Neural-network predictions for real and hypothetical materials (not calculations)

According to ML-r2SCAN+D4, monoclinic Hf2P2Ti3 (C2/m, no. 12) has a shear modulus of elasticity of 81 GPa. At the ML-r²SCAN level, hexagonal Cu4Ni2Si3Ti3 (P63/mmc, no. 194) shows a shear modulus of elasticity of 90 GPa. At the ML-r²SCAN level, TbAg4Al (F-43m) shows a shear modulus of elasticity of 37.8 GPa. According to ML-LDA, Rh4Zn2Be5 (I4mm) has a shear modulus of elasticity of 112 GPa.